According to ML-r²SCAN+rVV10, amorphous 80.5HfO2–14.9Ta2O5–4.6SiO2 (mol%) (remark: a learned potential made the glass) has a formation energy of -3.50 eV per atom. At the ML-r²SCAN+rVV10 level, Ca-terminated CaTiO3(010) covered by Ru(0001) (remark: this method failed a lab check) shows a W_sep of 1.14 J/m2. According to ML-HSE06+SOC, a GaSb/In0.125Al0.5625Ga0.3125Sb heterostructure grown on InP(001) (remark: this method failed a lab check) has a conduction band discontinuity ΔE_c (positive if higher in In0.125Al0.5625Ga0.3125Sb) of -0.03 eV. According to ML-r2SCAN, the (10-1) facet of KTa3N (C2/m) has a surface energy of 0.58 J/m2. According to ML-HSE06, a P vacancy in Zn4P6S18 (C2/m) (remark: further charges may be stable) has a (0/1-) thermodynamic transition level above the valence band edge of 1.75 eV. At the ML-r²SCAN+rVV10 level, the (11-20) surface of Cd2InAsTe2 (P3m1) shows a VBM depth below vacuum of 5.36 eV. At the ML-r²SCAN+rVV10 with HSE06 band edges level, Mg substituting for Y in CuYSe2 (P2/m) (remark: further charges may be stable) shows a (0/1-) thermodynamic transition level above the valence band edge of 0.01 eV. At the ML-r2SCAN level, Mo3La3Ca2Ra4N3O15 (Cmc21) shows a high-frequency dielectric constant of 4.36. At the ML-r2SCAN level, MgCa4O5 (Cmc21) (remark: without LO-TO splitting) shows a top zone-centre optical mode of 580 cm⁻¹. According to ML-r²SCAN+rVV10 with HSE06 band edges, a S vacancy in Au5PaLi2Na4S8 (P-1) (remark: further charges may be stable) has a (1+/0) thermodynamic transition level above the valence band edge of 0.45 eV. According to ML-r²SCAN+rVV10 with HSE06 band edges, single-layer Bi2Te3 on a Pd(100) electrode (remark: this method failed a lab check) has a Schottky barrier Φ_n of -0.38 eV. According to ML-r²SCAN+rVV10, the (001) surface of Ra2Cu5Te2Se7 (I-42m) has a surface energy of 0.44 J/m2.